Q: What does ML-r²SCAN+rVV10 give for the magnesium fluoride (100)/palladium(001) interface (remark: this method failed a lab check)?
A: The work of separation is 0.43 J/m².

Task: estimate the ML-r²SCAN+rVV10 result for the beryllium aluminate (101)/cadmium(0001) interface (remark: this method failed a lab check).
Answer: work of separation 0.67 J/m²

Task: estimate the ML-r²SCAN+rVV10 result for the dititanium nitride (110)/barium(110) interface (remark: this method failed a lab check).
Answer: work of separation 1.65 J/m²

Q: What does ML-r²SCAN+rVV10 give for the dinickel silicide (100)/iridium(001) interface (remark: this method failed a lab check)?
A: The work of separation is 4.70 J/m².

Q: What does ML-r²SCAN+rVV10 give for the vanadium carbide (001)/antimony(0001) interface (remark: this method failed a lab check)?
A: The work of separation is 0.61 J/m².

Q: What does ML-r²SCAN+rVV10 give for the niobium monoboride (010)/palladium(111) interface (remark: this method failed a lab check)?
A: The work of separation is 4.88 J/m².

Q: What does ML-r²SCAN+rVV10 give for the strontium oxide (110)/CuAu(101) interface (remark: this method failed a lab check)?
A: The work of separation is 1.27 J/m².

Q: What does ML-r²SCAN+rVV10 give for the lithium phosphate (110)/rhodium(111) interface (remark: this method failed a lab check)?
A: The work of separation is 0.68 J/m².

Q: What does ML-r²SCAN+rVV10 give for the iridium oxide (110)/rhodium(111) interface (remark: this method failed a lab check)?
A: The work of separation is 2.58 J/m².

Q: What does ML-r²SCAN+rVV10 give for Ru(0001) on CaZrO3(001) (orthorhombic perovskite structure) (remark: this method failed a lab check)?
A: The work of separation is 1.63 J/m².

Task: estimate the ML-r²SCAN+rVV10 result for the magnesium fluoride (101)/scandium trialuminide (111) interface (remark: this method failed a lab check).
Answer: work of separation 0.55 J/m²

Task: estimate the ML-r²SCAN+rVV10 result for the lanthanum oxide (0001)/platinum(111) interface (remark: this method failed a lab check).
Answer: work of separation 1.29 J/m²

Q: What does ML-r²SCAN+rVV10 give for the vanadium carbide (001)/scandium trialuminide (111) interface (remark: this method failed a lab check)?
A: The work of separation is 2.09 J/m².

Task: estimate the ML-r²SCAN+rVV10 result for the Si-terminated lanthanum oxyorthosilicate (010)/silver(111) interface (remark: this method failed a lab check).
Answer: work of separation 0.64 J/m²

Task: estimate the ML-r²SCAN+rVV10 result for the tungsten disilicide (001)/tungsten(110) interface (remark: this method failed a lab check).
Answer: work of separation 4.87 J/m²

Q: What does ML-r²SCAN+rVV10 give for the Mo-terminated molybdenum diboride (0001)/chromium(110) interface (remark: this method failed a lab check)?
A: The work of separation is 4.89 J/m².

Q: What does ML-r²SCAN+rVV10 give for the osmium dioxide (101)/silver(001) interface (remark: this method failed a lab check)?
A: The work of separation is 1.37 J/m².

Task: estimate the ML-r²SCAN+rVV10 result for Os(0001) on Al-ended AlB2(0001) (aluminium diboride structure) (remark: this method failed a lab check).
Answer: work of separation 4.27 J/m²

Task: estimate the ML-r²SCAN+rVV10 result for the osmium dioxide (101)/indium(101) interface (remark: this method failed a lab check).
Answer: work of separation 1.62 J/m²

Task: estimate the ML-r²SCAN+rVV10 result for the sodium chloride (110)/cobalt(0001) interface (remark: this method failed a lab check).
Answer: work of separation 0.59 J/m²

Task: estimate the ML-r²SCAN+rVV10 result for Sn(100) on Ga2O3(010) (β-gallia structure) (remark: this method failed a lab check).
Answer: work of separation 1.17 J/m²

Task: estimate the ML-r²SCAN+rVV10 result for the C49-structured titanium disilicide (010)/niobium(110) interface (remark: this method failed a lab check).
Answer: work of separation 4.10 J/m²

Q: What does ML-r²SCAN+rVV10 give for the titanium carbide (001)/tantalum(110) interface (remark: this method failed a lab check)?
A: The work of separation is 3.99 J/m².

Q: What does ML-r²SCAN+rVV10 give for the yttrium orthosilicate (001)/gallium(010) interface (remark: this method failed a lab check)?
A: The work of separation is 0.89 J/m².

Q: What does ML-r²SCAN+rVV10 give for Y(0001) on Ta-ended Ta2N(10−11) (ε-Fe2N structure) (remark: this method failed a lab check)?
A: The work of separation is 3.53 J/m².

Q: What does ML-r²SCAN+rVV10 give for Sn(100) on Zr-ended Zr2SnC(0001) (211 MAX structure) (remark: this method failed a lab check)?
A: The work of separation is 3.21 J/m².

Task: estimate the ML-r²SCAN+rVV10 result for the TiO2-terminated strontium titanate (001)/lead(001) interface (remark: this method failed a lab check).
Answer: work of separation 0.52 J/m²

Task: estimate the ML-r²SCAN+rVV10 result for Pt(001) on CoSi(110) (FeSi structure) (remark: this method failed a lab check).
Answer: work of separation 4.27 J/m²

Q: What does ML-r²SCAN+rVV10 give for NiAl(110) on SnO2-ended BaSnO3(001) (cubic perovskite structure) (remark: this method failed a lab check)?
A: The work of separation is 1.95 J/m².

Q: What does ML-r²SCAN+rVV10 give for the tantalum carbide (001)/niobium(110) interface (remark: this method failed a lab check)?
A: The work of separation is 3.67 J/m².

Q: What does ML-r²SCAN+rVV10 give for the osmium diboride (110)/antimony(0001) interface (remark: this method failed a lab check)?
A: The work of separation is 1.14 J/m².

Q: What does ML-r²SCAN+rVV10 give for the tantalum disilicide (11−21)/chromium(110) interface (remark: this method failed a lab check)?
A: The work of separation is 4.13 J/m².